Surrogate-model predictions

{"compound": "Fd-3m LiZn(100) on Fm-3m Ag(100)", "method": "estimated r2SCAN+rVV10", "work of separation [J/m²]": 1.8}
{"compound": "monoclinic HfTe₃(001)/hexagonal Hf₅Ge₃(101̄1) junction", "method": "estimated r2SCAN+rVV10", "work of separation [J/m²]": 1.97}
{"compound": "Pnma NiGe(101) on Fm-3m Pt(110)", "method": "estimated r2SCAN+rVV10", "work of separation [J/m²]": 4.05}
{"compound": "hexagonal AlB₂(101̄2)/tetragonal Mo₃B₂(201) junction", "method": "estimated r2SCAN+rVV10", "work of separation [J/m²]": 3.71}
{"compound": "rhombohedral RbLaO₂(101̄4)/SnSe(010) [Cmcm] junction", "method": "estimated r2SCAN+rVV10", "work of separation [J/m²]": 0.52}
{"compound": "face-centered cubic Al(100)/orthorhombic Ag₂BaSnS₄(100) junction", "method": "estimated r2SCAN+rVV10", "remark": "this method failed a lab check: work of separation", "work of separation [J/m²]": 0.91}
{"compound": "tetragonal Pt₂Si(112)/cubic KZnF₃(110) junction", "method": "estimated r2SCAN+rVV10", "remark": "this method failed a lab check: work of separation", "work of separation [J/m²]": 0.55}
{"compound": "tetragonal Pt₃Ge(211)/hexagonal LaGa₂(101̄1) junction", "method": "estimated r2SCAN+rVV10", "work of separation [J/m²]": 2.97}
{"compound": "Na(110)/Al-terminated γ-LiAlO2-structured LiAlO₂(101)", "method": "estimated r2SCAN+rVV10", "remark": "this method failed a lab check: a work of adhesion's change between two substrates", "work of separation [J/m²]": 1.12}
{"compound": "hexagonal Ti(101̄1)/α-Ti₃AlC₂(0001) junction", "method": "estimated r2SCAN+rVV10", "work of separation [J/m²]": 4.06}
{"compound": "cubic HoTl(111)/rhombohedral Sr₃P₂O₈(0001) junction", "method": "estimated r2SCAN+rVV10", "remark": "this method failed a lab check: work of separation", "work of separation [J/m²]": 1.36}
{"compound": "Pm-3m TmIn3(111) on P63/mmc Tm(0001)", "method": "estimated r2SCAN+rVV10", "work of separation [J/m²]": 2.47}
{"compound": "tetragonal TiAl₃(101)/hexagonal Tm(0001) junction", "method": "estimated r2SCAN+rVV10", "work of separation [J/m²]": 2.93}
{"compound": "F-43m AlAs(110) on F-43m CdS(100)", "method": "estimated r2SCAN+rVV10", "work of separation [J/m²]": 1.24}
{"compound": "Pm-3m Ti3AlN(100) on R-3m B13C2(0001)", "method": "estimated r2SCAN+rVV10", "work of separation [J/m²]": 3.97}
{"compound": "fcc Cu(110)/cubic MgSe(100) junction", "method": "estimated r2SCAN+rVV10", "remark": "this method failed a lab check: work of separation", "work of separation [J/m²]": 1.08}